- C12H11BrO2 (No. 189): ML-r²SCAN and r²SCAN+rVV10 total (electronic + ionic) dielectric constant 3.74
- LaMn9In4Ru6 (No. 213): ML-r²SCAN electron-phonon resistivity at 300 K 156 μΩ cm
- Zn2InCr3Se8 (No. 166), 300 K: ML-r²SCAN kL (no isotope scattering) 7.9 W/mK
- amorphous S90B5Ta5 oxide: ML-r²SCAN+rVV10 (remark: a learned potential made the glass) density ρ 3.07 g/cm³
- TiS2/1L WS2: ML-r²SCAN+rVV10 work of separation without relaxation 0.28 J/m2
- Zr6SiBi3Pd29Pt (No. 12): ML-r²SCAN estimated electronic band gap 0.00 eV
- Si0.48Y0.26B0.26O1.613N0.085 glass: ML-r²SCAN with HSE06's shift (remark: a learned potential made the glass; this method failed a lab check) estimated Tauc gap 6.09 eV
- Ca6Pd5As (No. 10): ML-r²SCAN electron-phonon resistivity at 300 K 20.9 μΩ cm
- LuTaO4 (No. 13), Zn_{Ta} defect, in the growth limit that most favours this defect: ML-r²SCAN with HSE06 band edges (remark: further charges may be stable) formation energy with the Fermi level at midgap 1.43 eV
- Mg2NiO3 (No. 71), 300 K: ML-r²SCAN+U kL (no isotope scattering) 36 W/mK
- Cu(001) on SrF2(111) (fluorite structure): ML-r²SCAN+rVV10 (remark: this method failed a lab check) ideal work of separation 0.48 J/m2
- PtTi5O12 (No. 22), temperature: 300: ML-r²SCAN mean κ_lat at room temperature with no phonon–isotope scattering (r2SCAN phonon BTE) 4.2 W/mK
- Ag21Pt8S3 (Pm-3m): ML-r²SCAN electron-phonon resistivity at 300 K 15.4 μΩ cm
- Ba4Ag2Mg2O2(AsO3)(AsO4)3 (R3): ML-r²SCAN+U mh* 10.8 m_e
- Sr2ZrTi(BO3)4 (No. 148): ML-DD-r²SCANH with spin-orbit coupling estimated electronic band gap 6.25 eV
- HfBr2 in bilayer form: ML-r²SCAN+rVV10 (remark: this method failed a lab check) W_sep 0.255 J/m2
- Rh(111)/1L MoSSe (Se side down): ML-r²SCAN+rVV10 with HSE06 band edges (remark: this method failed a lab check) n-type Schottky barrier 1.05 eV
- NiAsP (P21/c): ML-r²SCAN formation enthalpy -0.32 eV/atom
- β-Ga1.75In0.25O3–β-Ga1.25Al0.75O3 heterointerface, pseudomorphic on β-Al0.5In0.25Ga1.25O3(001): an ML model of a dielectric-dependent hybrid + spin-orbit coupling (remark: this method failed a lab check) hole barrier from β-In0.25Ga1.75O3 into β-Al0.75Ga1.25O3 0.02 eV
- H33C18N7O9 (No. 5): ML-r²SCAN mean κ_lat at room temperature with no phonon–isotope scattering (r2SCAN phonon BTE) 1.54 W/mK
- BeZrAs2 (I-42d): ML-r²SCAN electronic part of the relative permittivity at the r²SCAN level 12.5
- LiWSbO6 (No. 60), W_{i} diffusion, ion charge: 1, path: the easiest: ML-HSE06 on a learned potential's paths E_mig 1.81 eV
- amorphous As8Te52S40: ML-r²SCAN+rVV10 (remark: a learned potential made the glass) elastic modulus 17.0 GPa
- CaAlVMo3O14 (P1): ML-r²SCAN+U, with HSE06's ε∞ total (electronic + ionic) dielectric constant 8.5